# Predictions of a model fitted to DFT for real and hypothetical materials (not calculations)

Within ML-r2SCAN, phosphorus in molybdenum at 700 K is found to have a GB segregation free energy of -1.78 eV.
Ni₂CoZr₃ (Cmmm, no. 65) was studied in ML-r2SCAN, where its Drude plasma frequency equals 3.92 eV.
Ni₃CaSe₄ (R-3, no. 148) was studied in ML-HSE06, where its predicted band-gap energy equals 0.92 eV.
the zinc oxide (0001)–VSn₂ interface was studied in ML-r2SCAN with HSE06 band edges (remark: this method failed a lab check), where its n-SBH equals -0.57 eV.